Estimated by a model fitted to DFT

TaSi₂(10-10)/W₅Si₃(100) interface; ML-predicted r2SCAN+rVV10; work of separation W_sep 3.43 J/m^2
Pm-3m ScRh3(111) on Cmcm KCuO2(110); ML-predicted r2SCAN+rVV10 (remark: this method failed a lab check: work of separation); work of separation W_sep 1.96 J/m^2
BaF₂(111)/ZrMo₂O₈(20-1) interface; ML-predicted r2SCAN+rVV10; work of separation W_sep 1.07 J/m^2
MgAl₂O₄(110)/Sr₂SnS₄(100) interface; ML-predicted r2SCAN+rVV10; work of separation W_sep 0.66 J/m^2
Co₂Si(101)/KN₃(112) interface; ML-predicted r2SCAN+rVV10 (remark: this method failed a lab check: work of separation); work of separation W_sep 0.83 J/m^2
monoclinic MoO₂(010)/LaMg(111) interface; ML-predicted r2SCAN+rVV10; work of separation W_sep 3.39 J/m^2
Rh(001) bonded to Y₂O₃(110); ML-predicted r2SCAN+rVV10 (remark: this method failed a lab check: a work of adhesion's change between two substrates); work of separation W_sep 1.76 J/m^2
ScPt₃(100)/Pd₂₀Te₇(11-20) interface; ML-predicted r2SCAN+rVV10; work of separation W_sep 3.16 J/m^2
NiSi₂(110)/KMgH₃(100) interface; ML-predicted r2SCAN+rVV10 (remark: this method failed a lab check: work of separation); work of separation W_sep 0.65 J/m^2
Y₄C₅(010)/TiO₂(110) [P4₂/mnm] interface; ML-predicted r2SCAN+rVV10 (remark: this method failed a lab check: work of separation); work of separation W_sep 2.28 J/m^2
YPt₂(111)/Rh(110) interface; ML-predicted r2SCAN+rVV10; work of separation W_sep 4.42 J/m^2
Ti₂AlC(0001)/Hf₅Ge₃(10-10) interface; ML-predicted r2SCAN+rVV10; work of separation W_sep 4.17 J/m^2